Estimated by a model fitted to DFT

gallium mononitride (GaN), Y_Ga-N_i pair by ML-predicted hybrid DFT (HSE06) => binding energy Eb (energy released on pairing) for (Y_Ga–N_i) (q = 0) formed from Y_Ga (q = 0) + N_i (q = 0) 0.32 eV
aluminium arsenide (AlAs), He_i migration, q=+2 by surrogate hybrid DFT (HSE06) => migration barrier 1.09 eV
monoclinic hafnium(IV) oxide, Li_Hf-Nb_Hf pair by ML-predicted hybrid DFT (HSE06) => binding energy Eb (energy released on pairing) for Fermi energy at the conduction band edge -0.55 eV
bixbyite In2O3 [Ia-3], C on O's site next to Nb on In's site by ML-estimated hybrid DFT (HSE06) => binding energy Eb (energy released on pairing) for Fermi level at the host's own trapped hole's level -3.43 eV
rhombohedral lanthanum aluminium oxide, N_i migration, q=-1 by surrogate DFT (r2SCAN) => migration barrier 1.41 eV
cuprite (red copper oxide), Zr_Cu-V_Cu pair by ML-estimated hybrid DFT (HSE06) => binding energy Eb (energy released on pairing) for (Zr_Cu–V_Cu) (q = 0) formed from Zr_Cu (q = +1) + V_Cu (q = -1) 0.97 eV
MoS2 [P63/mmc], Ta migration by the interstitial mechanism, bulk 2H, charge 0 by estimated DFT (r2SCAN) => migration barrier 1.6 eV
cubic diamond (carbon), Ag_C-Cu_i pair by ML-hybrid DFT (HSE06) => binding energy Eb (energy released on pairing) for neutral defects 4.83 eV